ML-r²SCAN with HSE06 band edges predicts that the point defect Al_Si in cubic FeRuSiTi [F4̄3m] (remark: further charges may be stable) has a (0/1-) thermodynamic transition level above the valence band edge of 0.00 eV.

ML-r²SCAN+U predicts that a (112̄3)-oriented surface of rhombohedral Lu₂O₃ [R3̄c] (from the bulk band edges) has an E_vac − E_VBM of 5.31 eV.

ML-r²SCAN+rVV10 gives cubic BiNaSeTe [F4̄3m] an effective mass of a hole (m*_h) of 1.00 m0.

ML-HSE predicts that a (201)-oriented surface of tetragonal B₄BiFe₂O₁₂Ti [P4̄2₁m] (from the bulk band edges) has an E_vac − E_VBM of 6.11 eV.

ML-r²SCAN predicts that the (010) surface of Mn3Cr3Ge2C2 [Cmcm] has a surface energy of 1.57 J/m^2.

ML-r²SCAN gives NbB3O6 [Pm] an electron effective mass of 3.4 m0.

ML-r²SCAN gives a neutral N vacancy in La3Ni2B2N3 [I4/mmm] (N-rich) a ΔE_f of 2.83 eV.

ML-PBEsol+U gives CuZn2WO6 [P1] a low-frequency dielectric constant of 22.6.

ML-r²SCAN gives a (101̄0)-oriented surface of hexagonal Na₃PtRh₂Sn₃ [P6̄2m] a workfunction of 2.96 eV.

ML-HSEsol gives monoclinic Ca₂Cd₆O₁₈Pr₂Si₃ [C2/m] (remark: 4f levels left out) a predicted bandgap energy of 3.12 eV.

ML-HSE gives triclinic Cl₃H₁₅Mg₂O₁₁Pb₁₁S₃ [P1̄] a predicted bandgap energy of 3.03 eV.

ML-r²SCAN+rVV10 with HSE06 band edges gives P21/m ZrTe3(101) on R-3c AlF3(0001), fit 3 (remark: this method failed a lab check) a Schottky barrier height for electrons of 2.64 eV.

ML-r²SCAN+rVV10 gives amorphous B79Al21 oxide (remark: a learned potential made the glass) a tensile modulus of 41.7 GPa.

ML-r²SCAN+rVV10 predicts that the (110) surface of BeTe [F-43m] (from the bulk band edges) has an E_vac − E_VBM of 5.42 eV.

ML-HSE gives the point defect v_Al in cubic ordered In₀.₈₇₅Al₀.₁₂₅P [F4̄3m] (remark: further charges may be stable) a (1+/0) thermodynamic transition level above the valence band edge of 1.07 eV.

ML-r²SCANh gives K2Sb4O11 [Pmma] a low-frequency dielectric constant of 12.2.

ML-r²SCAN gives a (0001)-oriented surface of hexagonal C₂Cr₃Pt [P6̄m2] a surface energy of 1.93 J/m^2.

ML-r²SCAN gives monoclinic Bi₄Pt [C2/c] a resistivity ρ at 300 K of 71 micro-ohm cm.

ML-r²SCAN gives a (130)-oriented surface of orthorhombic Cd₂CrMg [Cmcm] a workfunction of 3.92 eV.

ML-r²SCAN predicts that orthorhombic S₂Sc₂Te [Immm] has a r2SCAN high-frequency relative permittivity of 8.3.

ML-r²SCAN+rVV10 gives Ti₃₁Si₆₅As₄ glass (remark: a learned potential made the glass) a tensile modulus of 129 GPa.

ML-r²SCAN gives monoclinic GeO₅SrTi [P2₁/c] an isotopically pure average lattice thermal conductivity at 300 K (r2SCAN, BTE) of 3.9 W/m·K.

ML-r²SCAN+rVV10 with HSE06 band edges predicts that orthorhombic SrRuO₃(010) on top of tetragonal Cu₂CdGeSe₄(001) (remark: this method failed a lab check) has a Schottky barrier height for electrons of -0.01 eV.

ML-r²SCAN predicts that monoclinic As₃CaSr₄ [P2/c] has a predicted bandgap energy of 0.00 eV.

ML-r²SCAN+rVV10 gives hexagonal ordered MgSe₀.₆S₀.₄ [P6₃/mmc] an E_f of -1.55 eV atom⁻¹.

ML-r²SCAN predicts that LuMg2ScAl8Cr4 [P4/mmm] (remark: without LO-TO splitting) has a highest Γ-point phonon frequency of 376 1/cm.

ML-HSE06+SOC predicts that the junction between Al₀.₅₆₂₅Ga₀.₄₃₇₅N and In₀.₃₇₅Al₀.₁₈₇₅Ga₀.₄₃₇₅N, coherently strained to (0001)-oriented AlN (remark: this method failed a lab check) has a VBO (first layer − the second layer) of -0.80 eV.

ML-r²SCAN+rVV10 with HSE06 band edges gives BiOI monolayer in contact with PdTe₂ (remark: this method failed a lab check) a Schottky barrier height for electrons of -0.06 eV.

ML-r²SCAN predicts that orthorhombic Fe₂HgN₉Th [Fmmm] has a predicted bandgap energy of 0.00 eV.

ML-r²SCAN gives a (102)-oriented surface of monoclinic As₄Ge₂Os [P2₁] a surface energy of 0.98 J/m^2.

ML-r²SCAN gives monoclinic ordered Sr₁.₅Ca₃.₅Sn₃Ir [C2/m] an ω_p of 1.85 eV.

ML-r²SCAN predicts that monoclinic Ge₅InS₈ [C2/m] has a bulk modulus K of 27.8 GPa.